Surrogate-model predictions

4H-SiC (P6_3mc, no. 186), hafnium interstitial migration, singly positive / estimated DFT (r2SCAN) / migration barrier 2.08 eV
θ-Al2O3 (C2/m, no. 12), silver interstitial migration, doubly positive / ML-estimated DFT (r2SCAN) / migration barrier 0.55 eV
zinc-blende BAs (F-43m, no. 216), diffusion of the Hf(B)-V(B) complex, singly negative / ML-hybrid DFT (HSE06) / migration barrier 3.85 eV
wurtzite BeO (P6_3mc, no. 186), sulfur interstitial migration, doubly positive / ML-estimated DFT (r2SCAN) / migration barrier 1.78 eV